A fitted model's guesses for known or invented materials (not calculations):

Formula	Theory	Remark	Effective work function [eV]
crystalline RuTi/a-SiO₂	ML-r²SCAN	a learned potential made the glass; this method failed a lab check	4.01